an In₀.₁₂₅Al₀.₇₅Ga₀.₁₂₅N/AlN heterostructure, pseudomorphic on ZnO(0001) was studied in ML-HSE06+SOC (remark: this method failed a lab check), where its hole barrier from the first layer into the second equals 0.07 eV. an In₀.₇₅Al₀.₂₅As₀.₃₁₂₅P₀.₁₂₅Sb₀.₅₆₂₅/Hg₀.₃₁₂₅Mg₀.₆₈₇₅S₀.₁₂₅Te₀.₈₇₅ heterostructure, pseudomorphic on Zn₀.₅₆₂₅Mg₀.₄₃₇₅Te(001) was studied in ML-HSE06+SOC (remark: this method failed a lab check), where its hole barrier from the first layer into the second equals 0.64 eV. In0.75Ga0.25P/GaAs0.6875Sb0.3125 on InP(001) was studied in ML-HSE06+SOC (remark: this method failed a lab check), where its hole barrier from the first layer into the second equals -0.68 eV. an InₓAl₁₋ₓAs (x = 0.8125)/In₀.₂₅Al₀.₇₅As₀.₂₅Sb₀.₇₅ heterostructure, pseudomorphic on InP₀.₈₁₂₅Sb₀.₁₈₇₅(001) was studied in ML-HSE06+SOC (remark: this method failed a lab check), where its hole barrier from the first layer into the second equals -0.42 eV. a Hg₀.₂₅Mg₀.₇₅S₀.₆₈₇₅Te₀.₃₁₂₅/AlAs heterostructure, pseudomorphic on AlP₀.₇₅Sb₀.₂₅(001) was studied in ML-HSE06+SOC (remark: this method failed a lab check), where its hole barrier from the first layer into the second equals -0.21 eV. Within ML-HSE06+SOC, In0.625Al0.375P/In0.25Al0.75As0.375Sb0.625 on InAs(001) (remark: this method failed a lab check) is found to have a hole barrier from the first layer into the second of -0.44 eV. a GaAs₁₋ₓPₓ (x = 0.875)/In₀.₈₇₅Al₀.₁₂₅As₀.₆₈₇₅P₀.₃₁₂₅ heterostructure, pseudomorphic on GaAs(001) was studied in ML-HSE06+SOC (remark: this method failed a lab check), where its hole barrier from the first layer into the second equals -0.31 eV. an In₀.₅Al₀.₂₅Ga₀.₂₅As/GaP heterostructure, pseudomorphic on InP(001) was studied in ML-HSE06+SOC (remark: this method failed a lab check), where its hole barrier from the first layer into the second equals -0.09 eV. an AlAs₁₋ₓPₓ (x = 0.5)/Zn₀.₀₆₂₅Cd₀.₅₆₂₅Mg₀.₃₇₅Se heterostructure, pseudomorphic on Zn₀.₆₂₅Cd₀.₃₇₅Se(001) was studied in ML-HSE06+SOC (remark: this method failed a lab check), where its hole barrier from the first layer into the second equals 0.60 eV. an AlₓGa₁₋ₓAs (x = 0.0625)/Al₀.₆₈₇₅Ga₀.₃₁₂₅As₀.₂₅Sb₀.₇₅ heterostructure, pseudomorphic on GaAs(001) was studied in ML-HSE06+SOC (remark: this method failed a lab check), where its hole barrier from the first layer into the second equals -0.68 eV. Within ML-HSE06+SOC, an InₓAl₁₋ₓP (x = 0.0625)/AlₓGa₁₋ₓP (x = 0.375) heterostructure, pseudomorphic on GaP(001) (remark: this method failed a lab check) is found to have a hole barrier from the first layer into the second of -0.28 eV. a GaAs/In₀.₁₈₇₅Al₀.₀₆₂₅Ga₀.₇₅As₀.₃₇₅P₀.₆₂₅ heterostructure, pseudomorphic on In₀.₃₁₂₅Ga₀.₆₈₇₅As(110) was studied in ML-HSE06+SOC (remark: this method failed a lab check), where its hole barrier from the first layer into the second equals 0.24 eV.